## BiTa–ZrO2 interface, with 4.5 O/nm² at the interface
ML-r2SCAN results
remark: a learned potential made the glass; this method failed a lab check
effective work function: 4.2 eV